{"formula": "GdSc3O6", "sg": "Pnma", "case": "(112) surface", "xc": "an ML model of the study of adsorption in HSE06+D4 (starting from r²SCAN's structures)", "adsorption energy of F by HSE06+D4 [eV]": -0.1}
{"formula": "ScRh2O", "sg": "R-3m", "xc": "ML-HSE06 hybrid DFT", "predicted band gap [eV]": 0.0}
{"formula": "CuNi2CrO6", "sg": "P21/m", "xc": "ML-r²SCAN+U", "plasma frequency [eV]": 1.2}
{"formula": "film of Fm-3m CaO(100) on Ima2 Sr2In2O5(100), lattice match 2", "xc": "ML-r²SCAN+rVV10", "remark": "this method failed a lab check", "work of separation [J/m²]": 1.2}
{"formula": "glassy Bi33.9Ga2.8Zr2.8O60.6", "xc": "ML-r²SCAN+rVV10", "remark": "a learned potential made the glass", "density [g/cm³]": 8.0}
{"formula": "Ba2FeCrO5", "sg": "Cm", "xc": "ML-r²SCAN+U", "mean linear thermal expansion at 300 K [ppm/K]": 11}
{"formula": "U2CuAl", "sg": "Fm-3m", "case": "(111) surface", "xc": "ML-r²SCAN+rVV10", "work function [eV]": 3.4}
{"formula": "CdIrO3", "sg": "Cmcm", "xc": "ML-r2SCAN meta-GGA", "mean linear thermal expansion at 300 K [ppm/K]": 7}
{"formula": "junction between β-Al1.5In0.25Ga0.25O3 and β-Al0.75Ga1.25O3 on a (−201) β-AlGaO3 substrate", "xc": "an ML model of a dielectric-dependent hybrid with spin–orbit coupling", "remark": "this method failed a lab check", "electron barrier from the first layer into the second [eV]": -0.4}
{"formula": "Ca3Al4C6N14", "sg": "R-3c", "xc": "ML-DD-RSH-CAM with spin-orbit coupling", "predicted band gap [eV]": 5.8}
{"formula": "amorphous Al53Si36Sr11 oxide", "xc": "ML-r2SCAN meta-GGA", "remark": "a learned potential made the glass", "static dielectric constant": 7.0}
{"formula": "Ti6CSeN", "sg": "P42nm", "xc": "ML-r2SCAN meta-GGA", "bulk modulus [GPa]": 176}